Estimates, from a fitted model

For each compound: ML-estimated volume per atom [Å³]; ML-estimated Debye temperature [kelvins]
InV<sub>7</sub> | 14.57 390
FeSi<sub>3</sub>Ta<sub>4</sub> | 14.92 406
B<sub>3</sub>Cl<sub>2</sub>H<sub>3</sub>NSb | 16.41 194
LiSe2 [Pa-3] | 20.8 254
Sn6Ni25Te27 | 20.7 212
Cd2Ge3O8 | 11.59 421
NdO<sub>0.58</sub>F<sub>0.42</sub>BiS<sub>2</sub> | 21.8 227
AuMgY | 22.3 213
H<sub>2</sub>N<sub>2</sub>O<sub>5</sub>Sr | 12.06 285
orthorhombic AuPb<sub>2</sub>SbSe<sub>3</sub>Te<sub>2</sub> [Pmmn, #59] | 28.2 140
EuH3Pb3O6 | 14.55 206
monoclinic AsCsMgS<sub>3</sub> [P2<sub>1</sub>/c, #14] | 27.9 198
BaCs<sub>2</sub>O<sub>12</sub>V<sub>4</sub> | 18.61 270
CoCu<sub>2</sub>O<sub>18</sub>Ta<sub>6</sub> | 11.35 434
Li<sub>5</sub>Sb<sub>3</sub>Sn | 22.0 268
CaMo<sub>2</sub>O<sub>11</sub>Se<sub>2</sub> | 14.32 335
Sr4Si2O7F2 | 14.51 448
B<sub>2</sub>S<sub>6</sub>TaTl | 21.1 207
Br<sub>6</sub>IrRb<sub>2</sub> | 31.5 115
B<sub>5</sub>Br<sub>3</sub>H<sub>8</sub>InP | 15.20 195
IrY<sub>2</sub> | 24.6 197
O4 Si1 Tb2 Te1 | 15.25 348
Mg0.05Sc1.95Co2Sn | 17.31 343
BrCl<sub>6</sub>Cs | 30.9 127